# Learned estimates of DFT results for possibly hypothetical materials

Calculations on AsCu4P3Sr2 (space group P-4m2, #115) with ML-r2SCAN meta-GGA yield a rigidity modulus of 43.4 GPa.
Calculations on Be3F4Te2Zn (space group P1, #1) with ML-r2SCAN meta-GGA yield a rigidity modulus of 25.1 GPa.